crystal & theory & remark & n-type Schottky barrier height [eV] \\
\hline
PtGe on GaN(0001) & ML-r2SCAN with HSE06 band edges & this method failed a lab check & 1.36 \\
Mo5Si3 on α-Ga2O3(0001) & ML-r2SCAN with HSE06 band edges & this method failed a lab check & 0.65 \\
ErSi on top of diamond(100) & ML-r2SCAN with HSE06 band edges & this method failed a lab check; 4f levels left out & 4.31 \\
VGe2 on top of InGaP2(110) & ML-r2SCAN with HSE06 band edges & this method failed a lab check & 0.83 \\
BePd on top of Ge(111) & ML-r2SCAN with HSE06 band edges & this method failed a lab check & 0.64 \\
RhTe on top of Ga2AsSb(001) & ML-r2SCAN with HSE06 band edges & this method failed a lab check & 0.24 \\
PtGe2 on top of c-BN(001) & ML-r2SCAN with HSE06 band edges & this method failed a lab check & 3.20 \\
CoSn2 on SiGe(110) & ML-r2SCAN with HSE06 band edges & this method failed a lab check & 0.76 \\
W5Si3 on top of Si(100), with interfacial La & ML-r2SCAN with HSE06 band edges & this method failed a lab check & 0.36 \\
CaGe2 on AlN(10-10) & ML-r2SCAN with HSE06 band edges & this method failed a lab check & 2.41 \\
ErGa3 on top of AlAs(001) & ML-r2SCAN with HSE06 band edges & this method failed a lab check; 4f levels left out & 0.59 \\
Pd2As on top of Si(110) & ML-r2SCAN with HSE06 band edges & this method failed a lab check & 0.62 \\
Zr2Si on top of AlN(0001) & ML-r2SCAN with HSE06 band edges & this method failed a lab check & 2.48 \\
SrVO3 on AlN(000-1) & ML-r2SCAN with HSE06 band edges & this method failed a lab check & 4.32 \\
PtSn4 on diamond(001) & ML-r2SCAN with HSE06 band edges & this method failed a lab check & 4.59 \\
YZn12 on top of Si(100), with interfacial Ca & ML-r2SCAN with HSE06 band edges & this method failed a lab check & 0.24 \\
NbRh3 on top of Ga2AsP(001) & ML-r2SCAN with HSE06 band edges & this method failed a lab check & 1.00 \\
LaRh3 on top of diamond(100) & ML-r2SCAN with HSE06 band edges & this method failed a lab check & 4.17 \\
Ni2B on top of β-Ga2O3(-201) & ML-r2SCAN with HSE06 band edges & this method failed a lab check & 0.12 \\
V3Ir on top of GaAs(100) & ML-r2SCAN with HSE06 band edges & this method failed a lab check & 0.69 \\
PtGa2 on top of AlN(0001) & ML-r2SCAN with HSE06 band edges & this method failed a lab check & 2.83 \\
Ni2Ga3 on top of 3C-SiC(100) & ML-r2SCAN with HSE06 band edges & this method failed a lab check & 0.68 \\
YSb on top of AlP(001) & ML-r2SCAN with HSE06 band edges & this method failed a lab check & 0.57 \\
VPt on top of AlGaSb2(110) & ML-r2SCAN with HSE06 band edges & this method failed a lab check & 0.48 \\